Rough figures, taken from calculations and perturbed at random

monoclinic HfO2, C incorporated on the O sublattice neighboring C incorporated on the O sublattice
functional: approximate HSE06
remark: a level of C_O–C_O may be missing
binding energy of the complex (C(O)^{2-} + C(O)^{1+} → (C(O)-C(O))^{1-}, positive if bound): 4.04 eV

alpha-quartz SiO2 (P3221), F on O's site next to P on Si's site
functional: approximate HSE06
remark: F_O–P_Si(+2) may not be converged
binding energy of the complex (E_F at the VBM, positive if bound): -0.8 eV

wurtzite GaN (P6_3mc), F in an interstitial position neighboring C incorporated on the Ga sublattice
functional: approximate HSE06
remark: C_Ga–F_i can rearrange into a lower defect; F_i can rearrange into a lower defect
binding energy of the complex (C(Ga)^{1+} + F(i)^{0} → (C(Ga)-F(i))^{1+}, positive if bound): 1.28 eV

zinc-blende Si0.5Ge0.5, Si monovacancy neighboring Sn incorporated on the Ge sublattice, alloy with ordered site occupancy
functional: approximate HSE06
remark: Sn_Ge(0) can rearrange into a lower defect
binding energy of the complex (E_F at the CBM, positive if bound): 0.94 eV

w-AlN, N monovacancy neighboring O incorporated on the N sublattice
functional: approximate HSE06
binding energy of the complex (O(N)^{1+} + V(N)^{1-} → (O(N)-V(N))^{0}, positive if bound): 1.04 eV

zinc-blende GaAs (F-43m), As on Ga's site next to C on As's site
functional: approximate HSE06
binding energy of the complex (E_F at midgap, positive if bound): 0.24 eV

c-Si, substitutional Sn neighboring substitutional Au
functional: approximate HSE06
binding energy of the complex (E_F at the VBM, positive if bound): 0.54 eV

alpha-Al2O3, H in an interstitial position neighboring Ti incorporated on the Al sublattice
functional: approximate HSE06
binding energy of the complex (Ti(Al)^{0} + H(i)^{0} → (Ti(Al)-H(i))^{0}, positive if bound): 2.51 eV

C (Fd-3m), Ge–vacancy pair
functional: approximate HSE06
binding energy of the complex (neutral pair from neutral constituents, positive if bound): 5.83 eV

β-Ga2O3 (C2/m), Zn incorporated on the Ga sublattice neighboring Ge incorporated on the Ga sublattice
functional: approximate HSE06
binding energy of the complex (E_F at midgap, positive if bound): 0.79 eV

C-type Y2O3, H in an interstitial position neighboring Zr incorporated on the Y sublattice
functional: approximate HSE06
binding energy of the complex (Zr(Y)^{1+} + H(i)^{1+} → (Zr(Y)-H(i))^{2+}, positive if bound): -0.18 eV

beta-Si3N4, H in an interstitial position neighboring a N monovacancy
functional: approximate HSE06
binding energy of the complex (V(N)^{1-} + H(i)^{1-} → (V(N)-H(i))^{2-}, positive if bound): 0.69 eV

4H-SiC (P63mc), B on C's site next to interstitial O
functional: approximate HSE06
binding energy of the complex (B(C)^{1-} + O(i)^{0} → (B(C)-O(i))^{1-}, positive if bound): 0.54 eV

HfZrO4 (Pc), Ta on Hf's site next to Y on Zr's site, an ordered alloy
functional: approximate HSE06
binding energy of the complex (E_F at midgap, positive if bound): 0.12 eV

cubic In2O3, O monovacancy neighboring Hf incorporated on the In sublattice
functional: approximate HSE06
binding energy of the complex (E_F at the CBM, positive if bound): -0.27 eV